Machine-learning estimates for materials that may not exist (not simulated directly).

compound & theory & remark & result \\
\hline
Y(10-10)–α-In2Se3 monolayer (tetrahedral In down) interface & ML-r2SCAN+rVV10 with HSE06 band edges & this method failed a lab check & electron barrier 0.38 eV \\
In0.125Al0.875As/Hg0.375Mg0.625S on GaAs(001) & ML-HSE06 + spin-orbit coupling & this method failed a lab check & electron barrier from the first layer into the second -0.75 eV \\